Output of a DFT surrogate for known or invented materials (not first-principles results):

K2Li2PuS4 (C2/m, #12), S on the K site | ML-r²SCAN with HSE06 band edges (remark: further charges may be stable) | (+/0) CTL above the VBM 0.79 eV